Properties predicted by machine learning for materials that may not exist (not first-principles results).

compound & method & remark & work of separation [J/m²] \\
\hline
Zn(0001) on C-ended Ti3AlC(111) (antiperovskite structure) & ML-r²SCAN+rVV10 & this method failed a lab check & 2.37 \\
Mg(0001) on Ta-terminated TaN(0001) (tungsten carbide structure) & ML-r²SCAN+rVV10 & this method failed a lab check & 3.06 \\